Approximate values from a learned model (not simulated directly).

ML-r2SCAN+U run on Ta2MoO6 (P42/mnm) finished: gap to the next-higher conduction band in the same spin channel = 0.19 eV
ML-r2SCAN+U run on rhombohedral FeAs3(PO4)6 (R3, #146) finished: gap to the next-higher conduction band in the same spin channel = 0.02 eV